At the ML-r2SCAN with HSE06 band edges level, the interface between IrGe and Ge(001) (remark: this method failed a lab check) shows an electron barrier of 0.7 eV.
At the ML-r2SCAN with HSE06 band edges level, the interface between Ta2Co and In2AsP(001) (remark: this method failed a lab check) shows an electron barrier of 0.0 eV.